Neural-network predictions for real and hypothetical materials (not first-principles results):

Crystal, Symmetry, Functional, Result
InFeIrPt2, "P-3m1, #164", ML-r²SCAN, T_vis of a 10 nm film 19.6 %
Na2GdVO5, Ia-3d, ML-r²SCAN, average volume per atom 14.4 Å3/atom
Sr3NiSiS7, P1, ML-r²SCAN shifted to the HSE06 gap, direct-transition absorption onset at α = 1 × 10⁴ cm⁻¹ 2.11 eV
BaZr3O, Cmcm, ML-r²SCAN, net magnetization 0.001 μ_B/atom
AgInBr4, "P-42c, #112", ML-r²SCAN+rVV10 shifted to the HSE06 gap, α_direct at λ = 589 nm 0.0 per μm
AlPt4, "I4/m, #87", ML-r²SCAN, K/μ 3.44
CaMg4Ag5, "P4/mmm, #123", ML-r²SCAN, smallest principal Drude plasma energy ħω_p 6.52 eV
LaMg10Pd2, "Fmmm, #69", ML-r²SCAN, LSPR quality factor −ε′/ε″ (λ = 633 nm) 0.96